Formula & Space group & Case & Functional & LTC along the c-axis [W m-1 K-1] \\
\hline
FeGeS2 & Pmc2_1, #26 & T = 300 K & ML-r2SCAN+rVV10 & 4 \\